Approximate values from a learned model for materials that may not exist (not simulated directly).

At the ML model of a dielectric-dependent hybrid + spin-orbit coupling level, the junction between KNb0.5Ta0.5O3 and SrTi0.25Zr0.75O3 grown on LaScO3(001) (remark: this method failed a lab check) shows an Ec(SrZr0.75Ti0.25O3) - Ec(KTa0.5Nb0.5O3) of 1.24 eV.

At the ML model of a dielectric-dependent hybrid + spin-orbit coupling level, the junction between LaIn0.75Sc0.25O3 and Pb0.5Sr0.5ZrO3 grown on La0.5Bi0.5LuO3(001) (remark: this method failed a lab check) shows an Ec(Sr0.5Pb0.5ZrO3) - Ec(LaSc0.25In0.75O3) of -0.42 eV.

According to an ML model of a dielectric-dependent hybrid + spin-orbit coupling, the junction between Ag0.5K0.5NbO3 and SrSnO3 grown on SrSnO3(001) (remark: this method failed a lab check) has an Ec(SrSnO3) - Ec(K0.5Ag0.5NbO3) of 0.66 eV.

At the ML model of a dielectric-dependent hybrid + spin-orbit coupling level, the junction between LaIn0.25Sc0.75O3 and AgTaO3 grown on La0.5Bi0.5In0.5Lu0.5O3(001) (remark: this method failed a lab check) shows an Ec(AgTaO3) - Ec(LaSc0.75In0.25O3) of -2.52 eV.

According to an ML model of a dielectric-dependent hybrid + spin-orbit coupling, SrZrO3/KTaO3 on LaAl0.5Sc0.5O3(001) (remark: this method failed a lab check) has an Ec(KTaO3) - Ec(SrZrO3) of -1.85 eV.

According to an ML model of a dielectric-dependent hybrid + spin-orbit coupling, BiScO3/KNbO3 on GdScO3(001) (remark: this method failed a lab check) has an Ec(KNbO3) - Ec(BiScO3) of -1.33 eV.

At the ML model of a dielectric-dependent hybrid + spin-orbit coupling level, PbTiO3/AgNbO3 on KTaO3(001) (remark: this method failed a lab check) shows an Ec(AgNbO3) - Ec(PbTiO3) of -0.45 eV.

According to an ML model of a dielectric-dependent hybrid + spin-orbit coupling, the junction between CaZrO3 and Y0.5La0.5ScO3 grown on BaTiO3(001) (remark: this method failed a lab check) has an Ec(La0.5Y0.5ScO3) - Ec(CaZrO3) of 0.70 eV.